| formula | symmetry | method | universal anisotropy index |
|---|---|---|---|
| VSi₂Li | Ama2, #40 | ML-r2SCAN meta-GGA | 0.239 |
| AuBiSn₂ | Pmc2₁, #26 | ML-r2SCAN meta-GGA | 1.48 |
| Ca₆RhNi | Amm2, #38 | ML-r²SCAN+rVV10 | 0.52 |
| AgCuPO₄ | I4̄, #82 | ML-r2SCAN meta-GGA | 1.41 |
| Hg₄GaTeS₂ | P2/m, #10 | ML-r2SCAN meta-GGA | 2.65 |
| VIr₃Te₈ | P6̄m2, #187 | ML-r²SCAN+rVV10 | 0.63 |
| Sr₂TaVO₆ | Fm3̄m, #225 | ML-r2SCAN meta-GGA | 0.140 |
| La₄F | Cmmm, #65 | ML-r²SCAN+rVV10 | 0.89 |
| Rb₂Zn₂O₃ | P2₁/c, #14 | ML-r2SCAN meta-GGA | 0.43 |
| Al₂SnSbSe₄ | P2/m, #10 | ML-r²SCAN+rVV10 | 2.43 |
| TaV₄In₂N | C2/m, #12 | ML-r2SCAN meta-GGA | 0.36 |
| TiAuMnRu | P4mm | ML-r2SCAN meta-GGA | 0.43 |
| PuMn₂MoRu₇ | Fmm2, #42 | ML-r2SCAN meta-GGA | 0.32 |
| Ca₈GaCoRh | Cm, #8 | ML-r2SCAN meta-GGA | 0.95 |
| HfRh₄Au₄ | I4/mmm, #139 | ML-r2SCAN meta-GGA | 0.61 |
| Ca₃Nd₄Gd₄Ge₄O₂₃ | P2₁, #4 | ML-r2SCAN meta-GGA | 0.128 |
| Pt₂Si (diplatinum silicide) | Pnnm, #58 | ML-r2SCAN meta-GGA | 1.40 |
| Sc2RuInN | P4/mmm | ML-r2SCAN meta-GGA | 0.94 |
| LaBPdGa | R3m, #160 | ML-r2SCAN meta-GGA | 0.69 |
| In₁₄Ni₇Te₃₁PtAu₈ | I4̄2m, #121 | ML-r²SCAN+rVV10 | 0.72 |
| SmCr(BS₃)₂ | R3̄, #148 | ML-r²SCAN+U | 1.06 |
| KSrCu4SiP13 | Cmm2 | ML-r2SCAN meta-GGA | 0.47 |
| Dy₃MoO₆(BO₃) | P6₃, #173 | ML-r2SCAN meta-GGA | 0.095 |
| Co₃In₃Sb | R3̄m, #166 | ML-r2SCAN meta-GGA | 0.183 |
| Sc₃Ga₂Al₇ | R3̄m, #166 | ML-r2SCAN meta-GGA | 0.079 |
| La₉Ga₅Cu₁₂Sn₁₂ | P4̄, #81 | ML-r2SCAN meta-GGA | 0.159 |
| Bi₄AlS₇ | Cm, #8 | ML-r²SCAN+rVV10 | 2.06 |
| MnCo₂I₆O₂₀ | P1, #1 | ML-r²SCAN+U | 0.97 |
| Gd3LaZn4 | P4/mmm | ML-r2SCAN meta-GGA | 0.64 |
| Ba₆Fe₁₃Ag₂Pd₃ | R3, #146 | ML-r2SCAN meta-GGA | 0.53 |
| Ca₂MgPd₂Ga₃ | Pmm2, #25 | ML-r2SCAN meta-GGA | 0.98 |
| GdPd₇ | Fm3̄m, #225 | ML-r2SCAN meta-GGA | 1.06 |